Surrogate-model predictions for possibly hypothetical materials (not first-principles results).

Calculations on Ni2Bi2O2Se3 in #12 with ML-r²SCAN shifted to the HSE06 gap yield an estimated absorption onset relative to the band gap of 0.365 eV.